ML estimates for materials that may not exist (not calculations)

When a-Ga38Si35Sn18Ge9 is calculated with ML-r²SCAN with HSE06's shift (remark: a learned potential made the glass; this method failed a lab check), the estimated E_g (Tauc) is 0.72 eV.
We ran ML-r²SCAN with HSE06's shift on amorphous Nb33Sb25S42 (remark: a learned potential made the glass; this method failed a lab check) and found that its estimated E_g (Tauc) is 1.67 eV.
When a-Si0.94B0.06O1.01N0.64 is calculated with ML-r²SCAN with HSE06's shift (remark: a learned potential made the glass; this method failed a lab check), the estimated E_g (Tauc) is 5.27 eV.
When a-Al2O3-GeO2-SnO2-B2O3 (19.8 mol% GeO2, 14.9 mol% SnO2 and 6.6 mol% B2O3, balance Al2O3) is calculated with ML-r²SCAN with HSE06's shift (remark: a learned potential made the glass; this method failed a lab check), the estimated E_g (Tauc) is 4.42 eV.
When amorphous Sb31Sn11Se58 is calculated with ML-r²SCAN with HSE06's shift (remark: a learned potential made the glass; this method failed a lab check), the estimated E_g (Tauc) is 1.18 eV.
We ran ML-r²SCAN with HSE06's shift on a-Sb70S18As12 (remark: a learned potential made the glass; this method failed a lab check) and found that its estimated E_g (Tauc) is 0.27 eV.
We ran ML-r²SCAN with HSE06's shift on amorphous Si54Al34B12 oxide (remark: a learned potential made the glass; this method failed a lab check) and found that its estimated E_g (Tauc) is 6.71 eV.
When a-Hf0.4Sc0.33B0.27O1.05N0.43 is calculated with ML-r²SCAN with HSE06's shift (remark: a learned potential made the glass; this method failed a lab check), the estimated E_g (Tauc) is 3.95 eV.
When a-Ta2O5-Bi2O3-Al2O3 (36 mol% Bi2O3 and 20 mol% Al2O3, balance Ta2O5) is calculated with ML-r²SCAN with HSE06's shift (remark: a learned potential made the glass; this method failed a lab check), the estimated E_g (Tauc) is 4.16 eV.
We ran ML-r²SCAN with HSE06's shift on amorphous Ti63Hf21Si16 oxide (remark: a learned potential made the glass; this method failed a lab check) and found that its estimated E_g (Tauc) is 4.19 eV.
When a-Se61Te32As7 is calculated with ML-r²SCAN with HSE06's shift (remark: a learned potential made the glass; this method failed a lab check), the estimated E_g (Tauc) is 0.89 eV.
When a-Te62Ge26Mg12 is calculated with ML-r²SCAN with HSE06's shift (remark: a learned potential made the glass; this method failed a lab check), the estimated E_g (Tauc) is 0.68 eV.